These calculated values have been blurred a little, so none is exact.

For the metastable transition level above valence band (0/-1) for the Cl–vacancy complex (ClTe–VTe) in cubic ZnTe (remark: Cl_Te–v_Te(0) can rearrange into a lower defect; the host may rearrange around Cl_Te–v_Te(0); the host may rearrange around Cl_Te–v_Te(-1)), the approximate HSE06 value is 1.11 eV.
Going by approximate r2SCAN+rVV10 with HSE06 band edges, the hole barrier from the lower sheet into the upper for YOI/PbFI bilayer (remark: this method failed a lab check: barrier for holes) should be about 0.3 eV.
[approximate r2SCAN (Ansatz, on VASP's structure)] The shift of the electron barrier for the Si/amorphous Ti$_{0.50}$Si$_{0.50}$ interface (sample 13) with S in place of Si at site 2 of layer 1 (neighboring atoms: 2 Ti and 3 Si) is -0.1 eV.
For the conduction offset (film less substrate) for P-3m1 La2O3(0001) on P63/m Si3N4(0001), the approximate r2SCAN+rVV10 with HSE06 band edges value is about -2.81 eV.
For a Σ19(331) grain boundary in Rh with S in hole 1 and N for its roomy atom, we find the approximate r²SCAN segregation energy per defect to be -1.02 eV.
Result for ZnSe0.6875Te0.3125/Zn0.9375Cd0.0625Se on ZnSe0.6875Te0.3125(001), approximate HSE06 + SOC level, hole barrier from the first layer into the second: 0.48 eV.
Estimated top of the highest hop in which the guest moves for diffusion of the Zr$_{\mathrm{Ti}}$-V$_{\mathrm{Ti}}$ complex in rock-salt TiC (remark: The C atoms round a vacancy of Ti can bond to each other in many ways, of which a search meets only some) (approximate r²SCAN): 5.09 eV.
For a system consisting of Bi$_2$Se$_3$/In2Se3-oct bilayer, the approximate r2SCAN+rVV10 with HSE06 band edges electron barrier from the lower sheet into the upper is about -0.3 eV.
Checked the approximate HSE06 binding energy (positive if they attract) (Sc_Al(0) + v_Al(-2) → Sc_Al–v_Al(-2)) for Sc on Al's site next to a vacancy of Al in wurtzite AlN (P63mc) (remark: Sc_Al–v_Al can rearrange into a lower defect; v_Al can rearrange into a lower defect) and got 0.32 eV.
For a crystalline HfYC$_2$ gate on ZrO$_2$, interfacial oxygen 2 nm⁻² (remark: a learned potential made the glass; doubtful), the approximate r2SCAN with HSE06 band edges hole barrier is about 4.81 eV.
The table lists the approximate HSE06 transition level below conduction band (+2/0) for the Ge–O complex (GeAl–ON) in 2H-AlN as 3.08 eV.
